Surrogate-model predictions

When zirconium monotelluride (10-11) on a tantalum diarsenide (20-1) substrate is calculated with ML-predicted r2SCAN+rVV10, the ideal work of separation is 2.49 J m⁻².